1. Sr2SnO4 [Imma]: ML-r2SCAN+SOC spin splitting ΔE$_{VB}$ 0.00 meV